However they are worded, all statements below give machine-learned estimates of the named method's results, not calculations or measurements. Some random noise has been added.

The value we adopt for the surrogate DFT (r2SCAN) interfacial work of separation (both surfaces relaxed, impurity retained by the one that binds it more strongly) of Rh (001)/LaPO4 (010) (monazite type) with 8.1 S atoms per square nanometre between film and substrate (remark: not checked against measurements) is 0.20 J/m^2.
The surrogate DFT (r2SCAN) relaxed film-substrate work of separation for Ag (001) on ZrO2 (001) (tetragonal zirconia structure) with B at a dose of 1.1e15 cm^-2 where the two meet (remark: not checked against measurements) is 0.85 J/m^2.
Modelling the In (101)/ZrO2 (111) (baddeleyite structure) interface after the addition of 10.8 atoms of Mg per square nanometre (remark: not checked against measurements) with surrogate DFT (r2SCAN), one finds that the relaxed interfacial work of separation is 0.84 J/m^2.
For the Bi (0001)/Sc-terminated ScB2 (0001) (aluminium diboride type) boundary decorated with 9.9e14 atoms/cm² of H (remark: this method has passed no lab check, and failed one on pairs that react), the surrogate r2SCAN+rVV10 relaxed interfacial work of separation is 0.73 J/m^2.
Note that the surrogate r2SCAN+rVV10 relaxed work of separation (cost per unit area of detaching the film, with the impurity on the more favourable face) for Al-terminated Ti2AlC (0001) (211 MAX type) coated with Ag (111), with 0.22 ML of Ti at the boundary (remark: this method has passed no lab check, and failed one on pairs that react) is about 2.4 J/m^2.
With surrogate r2SCAN+rVV10, the relaxed work of separation (cost per unit area of detaching the film, with the impurity on the more favourable face) for the Na (110)/Ti-terminated Ti5Si3 (10-11) (Mn5Si3 type) interface with 9.8 atoms of C per square nanometre (remark: this method has passed no lab check, and failed one on pairs that react) is 1.35 J/m^2.
In this work, the relaxed separation energy per unit area for the Pt (111)/ZnO (10-10) (wurtzite type) junction incorporating 5.0 Cr atoms per square nanometre (remark: this method failed a lab check: a work of adhesion's change between two substrates) at the surrogate r2SCAN+rVV10 level is 2.8 J/m^2.
The short answer is that the surrogate r2SCAN+rVV10 work of separation after relaxation for an overlayer of Ag (111) on MoB (112) (α-MoB type) with 1.2e15 N atoms per square centimetre at the buried interface (remark: this method has passed no lab check, and failed one on pairs that react) is 1.3 J/m^2.
